Output of a DFT surrogate for possibly hypothetical materials

formula	symmetry	case	functional	remark	formation energy with the Fermi level at midgap [eV]
AgCuHgSiS4	I-4	substitutional manganese impurity at the copper site (Mn(Cu)), optimal growth conditions for forming the defect	ML-r2SCAN with HSE06 band edges	further charges may be stable	0.07
Ba3Y3Mg2Zn2F23	P-31c	vacant barium site (Va(Ba)), optimal growth conditions for forming the defect	ML-r2SCAN with HSE06 band edges	further charges may be stable	-1.03